Estimates, from a fitted model

For each compound: ML-estimated bulk modulus B [GPa]; ML-estimated thermal conductivity [W/(m K)]; ML-estimated shear modulus [GPa]
HoO₄ = 90 2.75 36.8
PBrS₀.₁O₀.₉ = 11 2.12 7.3
In₁₀H₁₀Ir = 45 4.69 20.3
Fe₂Pd = 150 63 60
SeF₄ = 11 1.28 7.0
Zr₂IrS (No. 194) = 160 10.5 68
PrAg4Sb12 = 59 4.23 24.5
CsMn₂Se = 27 2.49 14.9
Rh5P8 = 190 18.0 105
Lu₂Se₃ (No. 160) = 55 3.48 27.8
CoMn₂O₄ = 170 5.2 58
Ti₂.₉₅Zr₀.₀₅SiC₂ = 180 35.8 142
CuBi2S4 = 46 0.71 18.4
Er₀.₉₈Tb₀.₀₂ = 44 9.5 28.3
LiMg₃V₃O₁₁ = 90 2.93 51
Ba₂V₂Cd₂C₄O₁₇ = 56 1.51 27.1